Surrogate-model predictions for materials that may not exist (not first-principles results)

[ML-DFT (r2SCAN)] Bi2YInO6 in R32, rhombohedral: electronic permittivity = 5.09
[ML-DFT (r2SCAN)] LuSnSe3 in P2_1/c, monoclinic: electronic permittivity by r2SCAN = 8.8
[ML-r2SCAN+U and HSE06] Mn2ZrGe4O12 in P4/nbm, tetragonal: electronic permittivity = 3.55
[ML-B3LYP] ThNH in Pnma: electronic permittivity = 6.83
[ML-hybrid DFT (HSE06)] ordered Cd0.2Zn0.8Se in R3m, rhombohedral: electronic permittivity = 6.05
[ML-DFT (r2SCAN)] Na2YNpTe4 in P2/m, monoclinic: electronic permittivity by r2SCAN = 6.90
[ML-hybrid DFT (HSE06)] Ba3CrSn2O9 in C2/m: electronic permittivity = 4.73
[ML-hybrid DFT (HSE06)] BaTeF6 in P2_1/m, monoclinic: electronic permittivity = 2.48
[ML-DFT (r2SCAN)] Ca2Ga6Cu2HgAs4Se7 in P2_1/m, monoclinic: electronic permittivity = 9.7
[ML-r2SCANh] K2CdSiTe2Se2 in Fmm2: electronic permittivity = 5.14
[ML-hybrid DFT (HSE06)] Ge6B2Te9S3 in R-3: electronic permittivity = 8.2
[ML-hybrid DFT (HSE06)] K2CoP2O7 in P-42_1m, tetragonal: electronic permittivity = 2.39